Surrogate-model predictions

| Crystal | Symmetry | Case | Method | Remark | Result |
|---|---|---|---|---|---|
| A-type La2O3 | - | yttrium–zinc complex (YLa–ZnLa) | ML-estimated hybrid DFT (HSE06) | - | binding energy E_b for neutral defects (isolated defects minus complex) 0.15 eV |
| hcp Ti | - | migration of the S_{Ti}–V_{Ti} pair | estimated DFT (r2SCAN) | - | migration barrier 1.16 eV |
| GaN | - | lithium–vacancy complex (LiGa–VGa) | ML-hybrid DFT (HSE06) | shallow levels aren't counted | ε(3-/2-) − E_v 2.37 eV |
| HfZrO4 | Pc, No. 7 | cadmium–indium complex (CdZr–InHf), alloy with ordered site occupancy | ML-predicted hybrid DFT (HSE06) | shallow levels aren't counted | acceptor ionization energy (-/0) 0.87 eV |
| ZrSiO4 | I4_1/amd, No. 141 | lanthanum–vacancy complex (LaZr–VSi) | estimated hybrid DFT (HSE06) | - | binding energy E_b for La_{Zr}^× + V_{Si}^× -> (La_{Zr}–V_{Si})^× (isolated defects minus complex) 1.47 eV |
| HfSiO4 | I41/amd | Nb on Hf's site next to a vacancy of Hf | ML-estimated hybrid DFT (HSE06) | shallow levels aren't counted | ε(4-/3-) − E_v 5.07 eV |
| 2H-MoS2 | - | fluorine–nickel complex (F_{S}–Ni_{i}) | ML-estimated hybrid DFT (HSE06) | - | binding energy E_b for F_{S}′ + Ni_{i}^× -> (F_{S}–Ni_{i})′ (isolated defects minus complex) 0.6 eV |
| baddeleyite-type HfO2 | - | calcium–phosphorus complex (CaHf–PO) | ML-predicted hybrid DFT (HSE06) | - | binding energy E_b for neutral defects (isolated defects minus complex) 4.13 eV |
| cuprite (Cu2O) | - | cadmium–tin complex (CdCu–SnCu) | ML-estimated hybrid DFT (HSE06) | shallow levels aren't counted | ε(0/+) − E_v 1.26 eV |
| GaAs | - | nitrogen–tungsten complex (NAs–WGa) | ML-hybrid DFT (HSE06) | - | binding energy E_b for neutral defects (isolated defects minus complex) 0.54 eV |
| diamond (C) | - | chlorine–potassium complex (Cl_{i}–K_{i}) | surrogate hybrid DFT (HSE06) | - | binding energy E_b for neutral defects (isolated defects minus complex) 2.96 eV |
| AlN | - | selenium–titanium complex (SeN–TiAl) | ML-predicted hybrid DFT (HSE06) | - | binding energy E_b for Se_{N}^• + Ti_{Al}^× -> (Se_{N}–Ti_{Al})^• (isolated defects minus complex) 0.47 eV |
| monoclinic ZrO2 | P2_1/c, No. 14 | carbon–carbon complex (CO–CZr) | surrogate hybrid DFT (HSE06) | - | binding energy E_b for C_{O}′′ + C_{Zr}^× -> (C_{O}–C_{Zr})′′ (isolated defects minus complex) 2.47 eV |
| cubic Sc2O3 | Ia-3, No. 206 | carbon–hydrogen complex (C_{Sc}–H_{i}) | ML-estimated hybrid DFT (HSE06) | - | binding energy E_b for C_{Sc}^•• + H_{i}^• -> (C_{Sc}–H_{i})^••• (isolated defects minus complex) 0.56 eV |
| Si | - | palladium–nitrogen complex (Pd_{Si}–N_{i}) | ML-predicted hybrid DFT (HSE06) | shallow levels aren't counted | ε(0/+) − E_v 0.38 eV |
| GaSb | - | Ti_{i} diffusion, doubly positive | ML-estimated DFT (r2SCAN) | - | migration barrier 1.22 eV |